Task: estimate the ML-r2SCAN result for Ca1 K1 Ni4 P4 in Amm2.
Answer: imaginary part of the interband dielectric function at 5 eV 6.04